1. Au1 Ba1 Pu1 Te3 [No. 63], Va<sub>Ba</sub> center, optimal growth conditions for forming the defect: ML-r2SCAN+rVV10 with HSE06 band edges (remark: further charges may be stable) defect formation energy E^f for a mid-gap Fermi level 0.35 eV
2. Fe1 Os1 Y1 [No. 91], (110) facet: ML-r2SCAN meta-GGA surface energy per unit area 1.97 J/m^2
3. B1 Ba1 Bi6 K1 O17 P2 [No. 9]: ML-r2SCAN meta-GGA static dielectric constant 30.1
4. Ni2Ga3 on Si(111), with segregated Ag: ML-r2SCAN with HSE06 band edges (remark: this method failed a lab check) n-SBH 0.55 eV
5. Ge5Sb5O17F3 [P1]: ML-HSE06+D3 predicted E<sub>g</sub> 4.18 eV
6. Mn1 O12 Sn1 Ti4 [No. 1]: ML-HSE06 hybrid DFT predicted E<sub>g</sub> 3.16 eV
7. Ca5 Nb4 O15 [No. 164]: ML-HSE06 hybrid DFT predicted E<sub>g</sub> 4.08 eV
8. Bi1 K1 Li6 O6 [No. 166]: ML-HSE06 hybrid DFT high-frequency dielectric constant 3.23
9. Ga2 Hf9 Nb2 Ti3 [No. 69]: ML-r2SCAN meta-GGA predicted E<sub>g</sub> 0.00 eV
10. P63mc GaN(11-20) on I-42d CuInS2(110): ML-r2SCAN+rVV10 with HSE06 band edges valence-band edge of GaN above that of CuInS<sub>2</sub> -1.09 eV
11. Mg1 O9 Ti4 [No. 13]: ML-r2SCAN meta-GGA isotope-pure κ<sub>ph</sub> at T = 300 K, averaged over directions (BTE, r2SCAN) 5.1 W m-1 K-1
12. Ag1 Au2 O9 Rb3 Sn2 [No. 12]: ML-r2SCANh (remark: without LO-TO splitting) highest phonon wavenumber at q = 0 (without LO–TO splitting) 652 1/cm
13. ScNi<sub>2</sub>Ga contact to AlGaAs<sub>2</sub> (110): ML-r2SCAN meta-GGA interfacial energy per unit area (γ<sub>int</sub>) 0.24 J/m^2
14. Y4Be4Al3Si [P-6m2]: ML-r2SCAN meta-GGA room-temperature resistivity 46.1 uOhm cm
15. amorphous Ta77La18Zn5 oxide: ML-r2SCAN+rVV10 (remark: a learned potential made the glass) energy of formation -3.14 eV per atom
16. Zr<sub>3</sub>Ga<sub>2</sub> contact to 6H-SiC (0001): ML-r2SCAN with HSE06 band edges (remark: this method failed a lab check) n-SBH 0.68 eV